Surrogate-model predictions

surrogate HSE06 run on 3C-SiC (F-43m), one N atom in an interstitial position next to a single As atom replacing C finished: binding energy at E_F = the valence band's top = -0.84 eV
surrogate HSE06 run on wurtzite AlN (P63mc), nearest-neighbour configuration of the In_Al substitutional defect and the Fe_Al substitutional defect finished: binding energy (positive if they attract) (Fermi level at mid-gap) = 0.01 eV